Approximate values from a learned model for real and hypothetical materials (not calculations):

compound, method, remark, Schottky barrier height for electrons [eV]
TaNi3 on AlGaSb2(110), ML-r2SCAN with HSE06 band edges, this method failed a lab check, 0.41
"Pd2As on top of Si(001), with segregated H", ML-r2SCAN with HSE06 band edges, this method failed a lab check, 0.61
MgIn on c-BN(001), ML-r2SCAN with HSE06 band edges, this method failed a lab check, 3.03
ZrCo on β-Ga2O3(-201), ML-r2SCAN with HSE06 band edges, this method failed a lab check, -0.28
PtBi2 on top of SiGe(110), ML-r2SCAN with HSE06 band edges, this method failed a lab check, 0.81
TaPt2 on O-terminated diamond(111), ML-r2SCAN with HSE06 band edges, this method failed a lab check, 3.48
"NbRh on Si(001), with segregated Pt", ML-r2SCAN with HSE06 band edges, this method failed a lab check, 0.61
Ca5Ag3 on top of Si(111), ML-r2SCAN with HSE06 band edges, this method failed a lab check, 0.44
Mg2Y on top of Ge(111), ML-r2SCAN with HSE06 band edges, this method failed a lab check, 0.41
Ir2Si on top of Ge(001), ML-r2SCAN with HSE06 band edges, this method failed a lab check, 0.65
ZrRh3 on top of ZnS(001), ML-r2SCAN with HSE06 band edges, this method failed a lab check, 0.98
RhTe on top of InGaAs2(110), ML-r2SCAN with HSE06 band edges, this method failed a lab check, 0.03
Sc5Sn3 on H-terminated diamond(111), ML-r2SCAN with HSE06 band edges, this method failed a lab check, 4.55
α-FeSi2 on top of CdTe(001), ML-r2SCAN with HSE06 band edges, this method failed a lab check, 0.48
ZrNi on InGaP2(001), ML-r2SCAN with HSE06 band edges, this method failed a lab check, 0.69
TaC on top of c-BN(001), ML-r2SCAN with HSE06 band edges, this method failed a lab check, 2.66
V2AlC on top of ZnS(001), ML-r2SCAN with HSE06 band edges, this method failed a lab check, 1.03
TiRu on top of diamond(001), ML-r2SCAN with HSE06 band edges, this method failed a lab check, 4.16
Au3Cu on top of 3C-SiC(110), ML-r2SCAN with HSE06 band edges, this method failed a lab check, 0.49
Mg2La on top of Ge(111), ML-r2SCAN with HSE06 band edges, this method failed a lab check, 0.45
Pt7Cu on top of BAs(110), ML-r2SCAN with HSE06 band edges, this method failed a lab check, 1.36
PdCu on top of InGaAs2(001), ML-r2SCAN with HSE06 band edges, this method failed a lab check, 0.01
TiPt8 on Cd2SeTe(001), ML-r2SCAN with HSE06 band edges, this method failed a lab check, 0.17
WB on InP(001), ML-r2SCAN with HSE06 band edges, this method failed a lab check, 0.38
YPt2 on InAlAs2(001), ML-r2SCAN with HSE06 band edges, this method failed a lab check, 0.33
RhGa on top of 6H-SiC(000-1), ML-r2SCAN with HSE06 band edges, this method failed a lab check, 1.25
La3S4 on top of GaP(001), ML-r2SCAN with HSE06 band edges, this method failed a lab check, 0.91
Mo3Si on top of c-BN(001), ML-r2SCAN with HSE06 band edges, this method failed a lab check, 3.33
Pd2B on top of c-BN(110), ML-r2SCAN with HSE06 band edges, this method failed a lab check, 2.55
ScCo on top of diamond(111), ML-r2SCAN with HSE06 band edges, this method failed a lab check, 4.02
CoSn2 on top of GaN(0001), ML-r2SCAN with HSE06 band edges, this method failed a lab check, 0.64
Zr2Ag on top of GaN(000-1), ML-r2SCAN with HSE06 band edges, this method failed a lab check, 0.26